amorphous Sr40Al22Si21B17 oxynitride with 14% N / ML-r²SCAN+rVV10 (remark: a learned potential made the glass) / mean coordination of the cations: 4.93
non-crystalline (ZrO2)0.536(Ta2O5)0.19(HfO2)0.274 / ML-r²SCAN+rVV10 (remark: a learned potential made the glass) / mean coordination of the cations: 6.30
non-crystalline (HfO2)0.667(B2O3)0.231(Al2O3)0.051(BaO)0.051 / ML-r²SCAN+rVV10 (remark: a learned potential made the glass) / mean coordination of the cations: 5.26
amorphous Si42Al30Ta28 oxynitride with 16% N / ML-r²SCAN+rVV10 (remark: a learned potential made the glass) / mean coordination of the cations: 4.44
amorphous Si30Zn30Ga26Hf14 oxide / ML-r²SCAN+rVV10 (remark: a learned potential made the glass) / mean coordination of the cations: 4.50
amorphous Al85Hf15 oxynitride with 49% N / ML-r²SCAN+rVV10 (remark: a learned potential made the glass) / mean coordination of the cations: 4.44
non-crystalline (Al2O3)0.37(HfO2)0.37(ZrO2)0.26 / ML-r²SCAN+rVV10 (remark: a learned potential made the glass) / mean coordination of the cations: 5.47
amorphous Al63Mg25B12 oxynitride with 9% N / ML-r²SCAN+rVV10 (remark: a learned potential made the glass) / mean coordination of the cations: 4.32
non-crystalline (Ta2O5)0.538(SiO2)0.338(ZrO2)0.123 / ML-r²SCAN+rVV10 (remark: a learned potential made the glass) / mean coordination of the cations: 5.24
non-crystalline Ga2O3-In2O3 (molar ratio 56:44) / ML-r²SCAN+rVV10 (remark: a learned potential made the glass) / mean coordination of the cations: 5.05
non-crystalline Ta2O5–Y2O3 (84 mol% Ta2O5, 16 mol% Y2O3) / ML-r²SCAN+rVV10 (remark: a learned potential made the glass) / mean coordination of the cations: 5.87
non-crystalline SiO2–Ta2O5 (93 mol% SiO2, 7 mol% Ta2O5) / ML-r²SCAN+rVV10 (remark: a learned potential made the glass) / mean coordination of the cations: 4.15